{"formula": "Sc8Mn4Si14Mo15", "sg": "I4/mmm", "xc": "ML-DFT (r2SCAN)", "elastic shear modulus [GPa]": 94}
{"formula": "Sc12Al6GaAu", "sg": "Cm", "xc": "ML-DFT (r2SCAN)", "elastic shear modulus [GPa]": 44.9}